| crystal | symmetry | functional | predicted Eg [eV] |
|---|---|---|---|
| Al₁₄Ni | P4₂/mnm | ML-r2SCAN meta-GGA | 0.0 |
| Ti₁₅MoGe₁₆Si₃₂ | P4̄ | ML-r2SCAN meta-GGA | 0.0 |